Estimates, from a fitted model

For each compound: ML-estimated electron affinity [eV]; ML-estimated volume per atom [Å³]
Ca4SiO6 = -0.17 13.28
Ge0.98Si0.02Se = 4.1 23.1
W₀.₂Ti₀.₈S₂ = 5.6 18.83
Rb₀.₈₅Cs₀.₁₅I = 0.78 49.4
TmBr₃ = 3.0 33.7
CsAu0.6Pt0.4 = 1.5 36.6
CH₆NGeI₃ = 3.8 19.19
AuO₂ = 6.3 12.76